Surrogate-model predictions

| Crystal | Method | Work of separation [J/m²] |
|---|---|---|
| monoclinic Ni$_3$Sn$_4$ (100)/orthorhombic ZrGe$_2$ (010) junction | ML-r2SCAN+rVV10 | 2.9 |
| orthorhombic LaRh (010)/tetragonal TiAlN$_2$ (110) [rock salt (100)] junction | ML-r2SCAN+rVV10 | 1.82 |
| Pm-3m ScPd3(111) on C2/m NbTe2(20-1) | ML-r2SCAN+rVV10 | 1.63 |
| cubic Na$_2$Se (111)/orthorhombic BaZnOS (010) junction | ML-r2SCAN+rVV10 | 0.27 |